## Zn4CuPb3O8 (space group P-1)
ML-r²SCAN results
electron effective mass: 5.0 electron masses

## Rb2NaAlCl6 (space group Fm-3m)
ML-r2SCAN+rVV10 results
electron effective mass: 0.45 electron masses

## In2MoO5 (space group Cmcm)
ML-r2SCAN+U results
electron effective mass: 1.60 electron masses

## Ga13H42C13Cl2O8 (space group P-1)
ML-r2SCAN+rVV10 results
electron effective mass: 1.01 electron masses

## C13H13ClOS (space group P21)
ML-r2SCAN+rVV10 results
electron effective mass: 6.0 electron masses

## Rb7Mn2I11 (space group R3)
ML-r2SCAN+U+rVV10 results
electron effective mass: 1.56 electron masses

## Mg4SbI5 (space group F-43m)
ML-r2SCAN+rVV10 results
electron effective mass: 0.33 electron masses

## NaZnSbSe4 (space group I-4)
ML-r2SCAN+rVV10 results
electron effective mass: 0.73 electron masses

## RbCdHoF6 (space group R3m)
ML-r2SCAN+rVV10 results
electron effective mass: 0.68 electron masses

## K2PaI6 (space group Fm-3m)
ML-r2SCAN+rVV10 results
electron effective mass: 8.7 electron masses

## C5H11O6As (space group P-1)
ML-r2SCAN+rVV10 results
electron effective mass: 2.24 electron masses

## CsSrB9O15 (space group R3c)
ML-r²SCAN results
electron effective mass: 0.62 electron masses

## NaPbGeO5 (space group C2/c)
ML-r2SCAN+U results
electron effective mass: 0.98 electron masses

## TeH4CN6O (space group P43)
ML-r2SCAN+U results
electron effective mass: 3.3 electron masses

## SrBiTe3 (space group P212121)
ML-r2SCAN+rVV10 results
electron effective mass: 0.34 electron masses

## Ge12H10CoN4O6Cu2 (space group P-1)
ML-r2SCAN+rVV10 results
electron effective mass: 3.9 electron masses

## SiY4Se7 (space group Pbcn)
ML-r2SCAN+rVV10 results
electron effective mass: 0.67 electron masses

## CaGaVO5 (space group C2/c)
ML-r²SCAN results
electron effective mass: 1.93 electron masses

## CaVF4 (space group C2/c)
ML-r2SCAN+U results
electron effective mass: 0.63 electron masses

## C2H6OSe (space group P-1)
ML-r2SCAN+rVV10, without spin-orbit coupling, over all directions results
electron effective mass: 1.23 electron masses

## TeSeO4 (space group P21)
ML-HSE06+SOC results
electron effective mass: 1.20 electron masses

## Rb2TiIBr5 (space group R-3m)
ML-r2SCAN+rVV10 results
electron effective mass: 2.49 electron masses

## Ca2CoWO6 (space group C2/m)
ML-r2SCAN+U results
electron effective mass: 2.63 electron masses

## Ba2AlNbO6 (space group R-3m)
ML-r²SCAN results
electron effective mass: 1.46 electron masses